crystal	symmetry	theory	predicted band gap [eV]
V₄Mn₃Zr₅O₁₆	P-6c2, #188	ML-r2SCAN+U	1.07